Approximate values from a learned model (not simulated directly).

Formula, Symmetry, Method, Predicted E_gap [eV]
orthorhombic Cs5YBi4Te10, Cmcm, ML-HSE06, 1.5